Machine-learning estimates for known or invented materials (not calculations).

crystal; space group; system; theory; remark; result
Y3Ti gate electrode on a-Al2O3, with 4.5 interfacial O atoms per nm²; -; -; ML-r2SCAN meta-GGA; "a learned potential made the glass; this method failed a lab check"; effective metal work function 3.25 eV
MnSiO3; #13; -; ML-r2SCAN meta-GGA; without LO-TO splitting; highest Γ-point phonon frequency 1066 cm^-1
Fm-3m ErSb(100) on Fm-3m MgO(100); -; -; ML-r2SCAN+rVV10 with HSE06 band edges; "this method failed a lab check; 4f levels left out"; Ec − EF at the interface 3.19 eV
CaRu2O6; #162; -; ML-r2SCAN and HSE06; -; static k value 18.4
Pmmn ruthenium diboride (110)/I4_1md niobium phosphide (101), coincidence cell 2; -; -; ML-r2SCAN+rVV10; this method failed a lab check; W_sep 3.20 J m⁻²
sodium chloride (110)–rhodium(001) interface; -; -; ML-r2SCAN+rVV10 with HSE06 band edges; -; Ec − EF at the interface 2.56 eV
Pd(001) on ZnWO4(010) (wolframite structure); -; -; ML-r2SCAN+rVV10 with HSE06 band edges; -; Ec − EF at the interface 1.04 eV
Tl3BiPu2Se6; #12; -; ML-r2SCAN meta-GGA; -; ε_elec from r2SCAN 9.6
Rb6SiAg3As6; #12; -; ML-r2SCAN meta-GGA; -; high-frequency dielectric constant 6.91
Mg2ZrO4; #12; interstitial magnesium, under the most favorable growth conditions for the defect; ML-r2SCAN with HSE06 band edges; further charges may be stable; ΔHf (EF = E_VBM + Eg/2) -1.91 eV
KNaCuAuBr6; Pmm2; -; ML-r2SCAN+rVV10; -; CBM effective mass 0.61 m0
Cr in Au at 600 K; -; -; ML-r2SCAN meta-GGA; -; Gibbs energy of GB segregation -0.10 eV
BaGe6 on Si(001), with segregated Pd; -; -; ML-r2SCAN with HSE06 band edges; this method failed a lab check; Ec − EF at the interface 0.54 eV
graphite–monolayer bismuth oxybromide interface; -; -; ML-r2SCAN+rVV10; -; unrelaxed separation energy per unit area 0.26 J m⁻²
non-crystalline ZrO2-ZnO-La2O3 (30.2 mol% ZnO and 11.7 mol% La2O3, balance ZrO2); -; -; ML-r2SCAN+rVV10; a learned potential made the glass; formation energy -3.27 eV/atom
junction between In0.9375Al0.0625As0.1875P0.8125 and In0.3125Al0.6875As0.5Sb0.5, pseudomorphic on InP(110); -; -; ML-HSE06+SOC; this method failed a lab check; valence band offset ΔEv (positive if lower in In0.3125Al0.6875As0.5Sb0.5) -0.62 eV